Rough figures, taken from calculations and perturbed at random

Within approximate HSE06, a V_Mg vacancy beside gallium on the magnesium site in rock-salt MgO is found to have a transition level above valence band (+1/0) of 0.71 eV.
Within approximate HSE06, the 1NN complex of the H_i defect with substitutional Re on the W site in bulk 2H-WSe2 (remark: the donor level of Re_W is probably too deep) is found to have a stabilization energy of the pair in Re_W(0) + H_i(+1) → Re_W–H_i(+1) of 0.55 eV.
Within approximate HSE06, La occupying one Zr site paired with one H atom in an interstitial position at nearest-neighbour distance in zircon-type ZrSiO4 is found to have a binding energy with pair and constituents neutral of 5.52 eV.
A single P atom replacing N as a nearest neighbour of P at a site normally held by N in wurtzite GaN (P63mc) was studied in approximate HSE06, where its (+2/0) level measured from the valence band maximum equals 0.68 eV.
Within approximate r2SCAN, interstitial Mn carrying total charge +3 in polar orthorhombic HfO2 (unpaired electrons: 4) (remark: r2SCAN's barrier changed by +0.44 eV from the smaller supercell to the larger, so it may not be converged in the cell's size) is found to have a migration barrier (along [0 0 1]) of 2.38 eV.
Within approximate HSE06, a zinc atom occupying a silicon site paired with an extra, interstitial carbon atom in silicon (remark: Zn_Si–C_i(+1) can rearrange into a lower defect; Zn_Si–C_i(+1) has rearranged away from the named sites; the host may rearrange around Zn_Si–C_i(+1); Zn_Si–C_i can rearrange into a lower defect) is found to have a binding energy of the pair in charge state +1 of 1.44 eV.
The Be_B-C_N complex in zinc-blende BN was studied in approximate HSE06, where its binding energy (positive if they attract) (between neutral defects) equals 1.63 eV.
Within approximate HSE06, tin migration by the vacancy mechanism in ZnTe (F-43m) (zinc-blende, on Zn's site, paired with a vacancy of Zn, charge 0) is found to have an energy barrier for diffusion (excluding formation) (in all three dimensions) of 1.25 eV.
Sr occupying one Zr site adjacent to N occupying one O site in monoclinic ZrO2 was studied in approximate HSE06, where its energy released by the reaction N_O(+4) + Sr_Zr(-2) → N_O–Sr_Zr(+2) equals 2.53 eV.
Within approximate r2SCAN, interstitial indium diffusion in AlAs (F-43m) (zinc-blende, charge +3) is found to have an activation energy for migration (in all three dimensions) of 1.57 eV.
Within approximate r2SCAN, Ta on interstitial sites in the +4 charge state in ZnS (F-43m) (zinc-blende, unpaired electrons: 1) (remark: In r2SCAN a form with the displaced host atom further from the guest, or the host further rearranged, lies up to 0.2 eV below the lowest compact form) is found to have a migration barrier (in all three dimensions) of 0.69 eV.
Within approximate HSE06, substitutional N on the O site directly beside the B_Si substitutional defect in α-quartz SiO2 (P3221) (remark: B_Si–N_O(+2) has rearranged away from the named sites; the host may rearrange around B_Si–N_O(+2)) is found to have a E_C − ε(+2/+1) of 7.84 eV.
Within approximate HSE06, one Ge atom in place of a host La atom in the first coordination shell of the O interstitial in hexagonal La2O3 is found to have a defect-pair binding energy for Ge_La(+1) + O_i(0) → Ge_La–O_i(+1) of 0.08 eV.
Al on Si's site next to Al on Si's site in 4H-SiC was studied in approximate HSE06, where its binding energy of the pair in charge state 0 equals 0.14 eV.
The 0 state of the C_O–V_O complex in GeO2 (P3121) (α-quartz, unpaired electrons: 2) was studied in approximate r2SCAN, where its diffusion barrier (in all three dimensions) equals 3.03 eV.
Within approximate HSE06, a complex of the H interstitial and substitutional C on the O site at nearest-neighbour separation in α-Al2O3 (remark: the host may rearrange around C_O–H_i(-3)) is found to have an energy of the -1/-3 transition above the valence band top of 8 eV.
Within approximate HSE06, a single Si atom replacing Y adjacent to the Ge-on-Y substitution in cubic Y2O3 (Ia-3) is found to have a transition level for +3/+2 relative to the VBM of 0.57 eV.
Within approximate HSE06, Cu in place of one Ga atom paired with a Ga atom occupying an As site in zinc-blende GaAs (F-43m) (remark: Cu_Ga–Ga_As can rearrange into a lower defect) is found to have a binding energy (positive if they attract) (Cu_Ga(-1) + Ga_As(+1) → Cu_Ga–Ga_As(0)) of 2.01 eV.
Within approximate HSE06, interstitial H in zinc-blende SiGe (F-43m) (an ordered alloy) is found to have a transition level above valence band (+1/-1) of 0.16 eV.
Within approximate HSE06, the C_Si-P_Si complex in β-Si3N4 is found to have a reaction energy gain for C_Si(0) + P_Si(+1) → C_Si–P_Si(+1) of 0.32 eV.
Within approximate r2SCAN, Pt-site Cr with an adjacent Pt vacancy in fcc Pt (remark: In r2SCAN the guest polarises the host, so that the supercell has 14 Bohr magnetons at the lowest form, and 8 at the saddle) is found to have a migration barrier (in all three dimensions) of 1.28 eV.
La on Ca's site next to a vacancy of Ca in fluorite CaF2 was studied in approximate HSE06 (remark: the host may rearrange around La_Ca–v_Ca(+1); the host may rearrange around v_Ca(0)), where its binding energy (positive if they attract) (La_Ca(+1) + v_Ca(0) → La_Ca–v_Ca(+1)) equals -0.16 eV.
Within approximate HSE06, a complex of a Hf_Al substitution and Li at an Al site in wurtzite AlN is found to have a (+1/0) level measured from the valence band maximum of 1.19 eV.
A V_In vacancy paired with the P vacancy in zinc-blende InP was studied in approximate HSE06 (remark: v_In can rearrange into a lower defect), where its binding energy for v_In(-1) + v_P(+1) → v_In–v_P(0) equals 2.65 eV.
The H_i defect directly beside one Ta atom in place of a host Hf atom in HfZrO4 (Pc) (an ordered alloy) was studied in approximate HSE06, where its binding energy (positive if they attract) (between neutral defects) equals 2.04 eV.
Within approximate HSE06, B substituting for C immediately neighbouring O on the C sublattice in C (Fd-3m) is found to have a pair binding energy at total charge 0 of 3.04 eV.
The Li interstitial with N on the O sublattice as its nearest neighbour in beta-Ga2O3 was studied in approximate HSE06, where its neutral complex dissociation energy equals 1.9 eV.
Interstitial In diffusion in ZnSe (F-43m) (zinc-blende, charge +3) was studied in approximate HSE06, where its migration energy (in all three dimensions) equals 1.72 eV.
Within approximate HSE06, the nearest-neighbour pair of the Al_Ga substitutional defect and the O interstitial in crystalline InGaZnO4, with Ga and Zn ordered in rows is found to have a binding energy (positive if they attract) (Al_Ga(0) + O_i(-2) → Al_Ga–O_i(-2)) of -0.16 eV.
The nearest-neighbour pair of the Cl-on-S substitution and the Cl-on-S substitution in 2H-WS2 (P63/mmc) was studied in approximate HSE06 (remark: Cl_S–Cl_S(+2) has its parts in two layers), where its transition level above valence band (+2/+1) equals 0.85 eV.
The Ti-on-Mo substitution immediately neighbouring substitutional C on the S site in bulk 2H-MoS2 was studied in approximate HSE06, where its binding energy associated with C_S(0) + Ti_Mo(-1) → C_S–Ti_Mo(-1) equals -0.07 eV.
Within approximate HSE06, the Ca_La-V_O pair in rhombohedral LaAlO3 is found to have a +2/+1 level, VBM-referenced of -0.15 eV.